P42/mnm SnO2(100) on F-43m AlAs(100) was studied in ML-r2SCAN+rVV10 (remark: this method failed a lab check), where its separation work equals 1.98 J m⁻².